All results below come from a machine-learned surrogate that estimates what the named method would give; none is a calculation or measurement. Some random noise has been added.

ML-predicted HSE06 puts the neutral complex binding energy for Ag on a host lattice site adjacent to an interstitial Cr atom in Ge (Fd-3m) at 1.8 eV.
Modelling a single Sc atom replacing Si paired with interstitial Cl at nearest-neighbour distance in Si with ML-predicted HSE06, one finds that the defect binding energy (pair and separate parts all uncharged, positive means bound) is 2.7 eV.
Property: relaxed work of adhesion; system: a layer of In(101) on a substrate of rock salt-type SrO(001) with 0.62 ML of F sandwiched between them (remark: not checked against measurements); ML-predicted r2SCAN value: about 1.0 J/m².
If ML-predicted HSE06 is used for Ag at an interstitial site with a single Pt atom replacing Ga as its nearest neighbour in GaP, the resulting neutral-state binding energy is 0.8 eV.
Q: What is the ML-predicted HSE06 binding energy (neutral pair relative to its separate neutral parts, positive if bound) for a pair of adjacent defects in SiGe comprising the Cu interstitial and substitutional Ni on the Si site? A: 1.89 eV.
